Surrogate-model predictions

[surrogate r2SCAN+rVV10] cubic MgAu(110)/cubic HfC(100) junction: work of separation = 1.7 J/m²
[surrogate r2SCAN+rVV10] tetragonal NbTe4(100)/fcc Co(111) junction: work of separation = 1.5 J/m²
[surrogate r2SCAN+rVV10] tetragonal Sn(101)/tetragonal V5Si3(110) junction: work of separation = 2.8 J/m²
[surrogate r2SCAN+rVV10] γ′-Cu3Al(001)/fcc Pt(111) junction: work of separation = 4.1 J/m²
[surrogate r2SCAN+rVV10] tetragonal V8N(100)/trigonal Nd2O2Se(0001) junction (remark: this method failed a lab check: work of separation): work of separation = 2.2 J/m²
[surrogate r2SCAN+rVV10] Ta(110) on TiSi(110) (FeB type) (remark: this method has passed no lab check, and failed one on pairs that react): work of separation = 3.6 J/m²
[surrogate r2SCAN+rVV10] A15 Cr3Si(111)/trigonal MgI2(0001) junction (remark: this method failed a lab check: work of separation): work of separation = 0.5 J/m²
[surrogate r2SCAN+rVV10] hexagonal CrSb(0001)/B20 PdGa(111) junction: work of separation = 2.7 J/m²
[surrogate r2SCAN+rVV10] cubic TlBr(110)/monoclinic Ta2O5(110) junction: work of separation = 0.7 J/m²
[surrogate r2SCAN+rVV10] R-3m Cs2O(10-14) on C2/m BiS2(10-1): work of separation = 1 J/m²
[surrogate r2SCAN+rVV10] cubic ZrRu(100)/rock-salt MgO(100) junction (remark: this method failed a lab check: work of separation): work of separation = 1.4 J/m²
[surrogate r2SCAN+rVV10] cubic VH2(111)/cubic PrB6(111) junction: work of separation = 2.2 J/m²
[surrogate r2SCAN+rVV10] monoclinic Ir4Si5(100)/cubic Sc3InN(111) junction: work of separation = 3.3 J/m²
[surrogate r2SCAN+rVV10] Pd(111) on VSi2(11−21) (C40 type) (remark: this method has passed no lab check, and failed one on pairs that react): work of separation = 4.4 J/m²
[surrogate r2SCAN+rVV10] cubic PbTiO3(100)/hexagonal CuAlO2(10-10) junction: work of separation = 1.1 J/m²
[surrogate r2SCAN+rVV10] L10 NbIr(101)/trigonal AgScSe2(10-10) junction (remark: this method failed a lab check: work of separation): work of separation = 2.2 J/m²
[surrogate r2SCAN+rVV10] Pt3Sn(111) on K-terminated KMgF3(001) (cubic perovskite type) (remark: this method failed a lab check: a work of adhesion's change between two substrates): work of separation = 0.4 J/m²
[surrogate r2SCAN+rVV10] tetragonal Hf3Ge2(110)/orthorhombic Al2TiO5(010) junction (remark: this method failed a lab check: work of separation): work of separation = 2.5 J/m²
[surrogate r2SCAN+rVV10] cubic CsH(100)/anti-PbCl2-type Cs2S(001) junction: work of separation = 0.3 J/m²
[surrogate r2SCAN+rVV10] rock-salt KH(110)/monoclinic Al2O3(100) junction: work of separation = 0.8 J/m²
[surrogate r2SCAN+rVV10] tetragonal TiAl3(112)/fcc Pd(110) junction: work of separation = 4.3 J/m²
[surrogate r2SCAN+rVV10] rhombohedral NaRhO2(0001)/trigonal HfS2(0001) junction: work of separation = 0.8 J/m²
[surrogate r2SCAN+rVV10] Fd-3m La2Hf2O7(110) on I-42m Cu2ZnGeS4(110): work of separation = 0.5 J/m²
[surrogate r2SCAN+rVV10] Pm-3m SrMg(110) on Immm K2PtS2(011) (remark: this method failed a lab check: work of separation): work of separation = 0.8 J/m²
[surrogate r2SCAN+rVV10] P213 RhSi(110) on Pnma SrHfO3(001) (remark: this method failed a lab check: work of separation): work of separation = 1.6 J/m²
[surrogate r2SCAN+rVV10] cubic HfRu(100)/hexagonal Li3As(0001) junction (remark: this method failed a lab check: work of separation): work of separation = 2 J/m²
[surrogate r2SCAN+rVV10] rutile IrO2(101)/hexagonal Zn(0001) junction: work of separation = 1.9 J/m²
[surrogate r2SCAN+rVV10] Pb(111) on ZnF2(100) (rutile type) (remark: this method has passed no lab check, and failed one on pairs that react): work of separation = 0.4 J/m²
[surrogate r2SCAN+rVV10] Fm-3m YPo(100) on I41/amd Mg2NF(001) (remark: this method failed a lab check: work of separation): work of separation = 0.7 J/m²
[surrogate r2SCAN+rVV10] hexagonal Hf(0001)/cubic YMg(100) junction: work of separation = 2.6 J/m²
[surrogate r2SCAN+rVV10] orthorhombic Cu2GeTe3(101)/trigonal CaMg2N2(0001) junction (remark: this method failed a lab check: work of separation): work of separation = 0.9 J/m²
[surrogate r2SCAN+rVV10] monoclinic MoO2(10-1)/hexagonal MoSe2(0001) junction (remark: this method failed a lab check: work of separation): work of separation = 0.3 J/m²